Calculated results with some random noise added

compound & case & theory & remark & result \\
\hline
ordered crystalline InGaZnO4 & Ag_i diffusion, doubly positive, unpaired electrons: 1 & approximate r2SCAN & In r2SCAN a form with the displaced host atom further from the guest, or the host further rearranged, lies up to 0.2 eV below the lowest compact form & migration energy barrier along the [0 1 0] direction 0.68 eV \\
θ-Al2O3 & Mg_Al-Ga_Al complex & approximate HSE06 & - & association energy (> 0 is attractive) for neutral pair from neutral constituents -0.62 eV \\